Estimated by a model fitted to DFT

Si, Mn-Fe pair (Mn_i–Fe_Si) by ML-predicted HSE06 => binding energy of the complex (positive = bound) for E_F = E_v + E_g/2 0.73 eV
m-ZrO2, Si-S pair (Si_Zr–S_O) by ML-HSE06 => binding energy of the complex (positive = bound) for S_O^+6 + Si_Zr^0 → (S_O–Si_Zr)^+6 2.3 eV
beta-Ga2O3 [C2/m, no. 12], Cr-Cl pair (Cr_i–Cl_O) by estimated HSE06 => binding energy of the complex (positive = bound) for n-type limit, E_F = E_c 0.03 eV
4H-SiC [P63mc], Bi on C's site next to interstitial F by ML-estimated HSE06 => binding energy of the complex (positive = bound) for neutral pair from neutral constituents 3.88 eV
MgO, Cl-Sr pair (Cl_i–Sr_Mg) by estimated HSE06 (remark: shallow levels aren't counted) => (+1/0) donor level above the valence band 3.12 eV
monoclinic HfO2 [P21/c], Ag on Hf's site next to Si on Hf's site by surrogate HSE06 (remark: shallow levels aren't counted) => (0/−1) acceptor level above the valence band 0.92 eV
corundum Al2O3, I diffusing interstitially, singly positive by ML-predicted HSE06 => migration barrier 1.69 eV
zircon-type ZrSiO4, Sn diffusing interstitially, net charge 0 by surrogate r²SCAN => migration barrier 0.38 eV